Predictions of a model fitted to DFT for known or invented materials (not calculations):

[ML-GW (G₀W₀@r2SCAN)] PtSrGeO5 in C2/c: estimated band gap = 1.95 eV
[ML-DFT-HSE06] ZnAg2GeTe4 in I-4: estimated band gap = 0.88 eV
[ML-DFT-HSE06] MnGeF4 in C2/c: estimated band gap = 4.68 eV
[ML-DD-r2SCANH] CaO6 in Fddd: estimated band gap = 3.37 eV
[ML-DFT-HSE06] MnRaO3 in Pm-3m: estimated band gap = 1.65 eV
[ML-DFT-HSE06] MoZnV7O17 in Pm: estimated band gap = 1.51 eV
[ML-DD-r2SCANH with spin-orbit coupling] AlZn2SbN4 in Pc: estimated band gap = 2.99 eV
[ML-DD-RSH-CAM with spin-orbit coupling] AcNbO4 in Cmc21: estimated band gap = 5.43 eV